Estimates for ideal, clean interfaces

rhenium diboride-structured ReB2(11−20)/W(110) interface
functional: estimated r²SCAN+rVV10
remark: this method has passed no lab check, and failed one on pairs that react
work of separation: 5.84 J/m²

Cu(111) with a PtGe(001) overlayer
functional: estimated r²SCAN+rVV10
work of separation: 2.52 J/m²